Formula, Space group, Method, Remark, Result
CuAlGe2Se6, R3, ML-r2SCAN+rVV10, without LO-TO splitting, top zone-centre optical mode 330 cm⁻¹
Hf0.43Zr0.38Al0.19OxNy glass (N/(N+O) = 0.17), -, ML-r2SCAN, a learned potential made the glass, static relative permittivity 21.1
BiSb, Pnma, ML-r2SCAN+rVV10, -, predicted energy gap 0.00 eV
Fm-3m Cu(110) on an I41/a CaMoO4(001) substrate, -, ML-r2SCAN+rVV10 with HSE06 band edges, this method failed a lab check, Schottky barrier Φn 0.40 eV